Task: estimate the ML-r2SCAN result for amorphous As23Se4Sn21Te52 (remark: a learned potential made the glass).
Answer: static dielectric constant 34.8

Task: estimate the ML-HSE06 result for rhombohedral LaNaSeS (R-3m).
Answer: estimated band gap 3.24 eV